Estimates, from a fitted model

# ML-estimated modulus of elasticity [gigapascals]; ML-estimated volume per atom [Å³]
Hf2BAg4IF16 is 33.2 14.80
Ga2Si2O7 is 197 10.92
Mn2Ce2C3 is 155 14.15
SbCu (Fm-3m) is 76 19.53
NdFe4ClO8 is 123 13.08
HgRuO3 is 145 11.95
Tm4Ho2LaSbS13 is 91 22.2
AlEr2Si9 is 132 17.77